crystal  symmetry  case  method  result
RhPt₃In  Cm, no. 8  -  ML-DFT (r2SCAN)  minimum unscreened plasma energy over polarizations 2.99 eV
Ca3Se2S  I4/mmm  -  ML-r2SCAN+rVV10 shifted to the HSE06 gap  lowest photon energy with direct absorption coefficient α_dir ≥ 10 μm⁻¹ 4.13 eV
zinc borate phosphate (Zn₃(BO₃)(PO₄))  Cm, no. 8  at T = 300 K  ML-DFT (r2SCAN)  median phonon scattering time for heat-carrying modes 3.71 ps
B₆TeO₁₂  P1̄, no. 2  -  ML-hybrid DFT (HSE06)  volume per atom 11.7 Å³/atom
Pd₅Pt₂Cu₅  C2/m, no. 12  -  ML-DFT (r2SCAN)  spin-orbit-corrected formation energy per atom -0.10 eV/atom
C12H8CuCl2N2O4  P21/c  -  ML-r2SCAN+rVV10 shifted to the HSE06 gap  lowest photon energy with direct absorption coefficient α_dir ≥ 1 μm⁻¹ 3.78 eV
MgSi2B12  Pbam  -  ML-r2SCAN shifted to the HSE06 gap  refractive index at a wavelength of 589 nm 3.01
VNi3P3  R-3m  -  ML-r2SCAN+rVV10  E_coh with spin-orbit coupling 4.84 eV/atom
P63/mmc Ti3Al(0001) on P-6m2 WC(11-20)  -  -  ML-r2SCAN+rVV10  shortest distance across the interface 2.12 angstrom
ZnIn₈Cu₇Au₈  P4/mmm, no. 123  -  ML-DFT (r2SCAN)  spin-orbit-corrected formation energy per atom -0.13 eV/atom
RbZn₂IO₆  Pnnm, no. 58  -  ML-DFT (r2SCAN)  mh* along c 6.4 m_e
Cu₂Si₂Te₃  C222₁, no. 20  -  ML-r2SCAN+rVV10  D_calc 5.43 g/cc